Estimates, from a fitted model

Columns: ML-estimated energy gap [eV]; ML-estimated formation enthalpy [eV per atom]; ML-estimated thermal conductivity [W/(cm K)]; ML-estimated bulk modulus K [GPa]; ML-estimated static dielectric constant
HfTeO5 = 3.76 -2.26 0.071 154 16
Ag3SI0.4Br0.6 = 1.03 -0.23 0.00247 44.5 15
InCuSe1.36S0.64 = 1.10 -0.55 0.0342 60 12
Ni0.9Fe0.1O = 3.72 -1.30 0.130 194 13
Y7InO12 = 5.20 -3.67 0.051 150 13
HfCd3Se2Br6 = 2.66 -1.17 0.0059 22.7 12
Gd0.96Y0.04Cd4B3O10 = 3.81 -2.28 0.0214 125 12
In0.7Sb1.3Se0.003 = 0.40 -0.08 0.070 41.3 39
NaFeGeMoS6 = 1.31 -0.74 0.0167 36.3 11
Pb2LuReO6 = 0.55 -2.05 0.0177 132 49
RbSn0.1Ge0.9Br3 = 2.47 -1.24 0.00444 13.0 14
LiMgSbSe4 = 1.54 -0.81 0.0111 30.4 12
V3Zn6Bi3Se20Pd2 = 0.93 -0.58 0.0090 35.9 16
SrZnGeSe4 = 2.45 -1.06 0.0104 35.4 10
In0.2Ga0.91As0.09P0.8 = 1.93 -0.45 0.069 77 13
BBr0.6CCa3Cl1.4N = 2.97 -1.54 0.0247 47.5 9
ScNb2PO5 = 1.27 -2.85 0.0289 164 29
Na1.6K0.4ZnO2 = 3.38 -1.66 0.0282 60 9
CdSiAg2S4 = 2.72 -0.57 0.0056 61 9
CaDy2Se2O2 = 3.07 -3.04 0.0257 82 15
CrAl(SbO3)2 (R3c, #161) = 2.71 -2.15 0.0260 83 17
Bi8I2O11 = 2.56 -1.20 0.0108 39.7 28
Ga0.9N3OSr4Yb0.1 = 1.65 -1.37 0.0173 79 15
Ca2Se4Si = 2.82 -1.56 0.0164 40.0 9
KInRe2O6 = 0.85 -1.76 0.0438 150 21
Hg0.1Ni0.9O = 3.01 -1.16 0.077 179 13
AsSn3O5F = 2.72 -1.70 0.0228 38.5 18
BBi25O39 = 3.04 -1.31 0.0101 63 47
CsSmCdS3 = 3.11 -1.67 0.0102 29.0 11
KZn2AlCl2O3 (R32, #155) = 6.14 -2.26 0.0236 34.1 5.6
SrCu2WBr2O5 = 2.21 -1.79 0.0158 44.1 8
Na2CdSiS3.4Se0.6 = 3.07 -1.09 0.0083 36.1 9